TiCu<sub>2</sub>Al contact on Si(110), with interfacial Al by ML-r²SCAN with HSE06 band edges (remark: this method failed a lab check) → Schottky barrier to the conduction band 0.4 eV
monoclinic CuPSe<sub>2</sub> in P2<sub>1</sub>/c by ML-r²SCAN+rVV10 → electron effective mass m* 0.7 m₀